tetragonal ordered Hg1.5Mg1.5Pt (#123), neutral Mg vacancy, Mg-rich
functional: ML-DFT-r2SCAN
defect formation enthalpy ΔHf: 1.3 eV

VB (010)/MgO (100), lattice match 2
functional: ML-r2SCAN+rVV10 with HSE06 band edges
remark: this method failed a lab check
electron Schottky barrier: 2.0 eV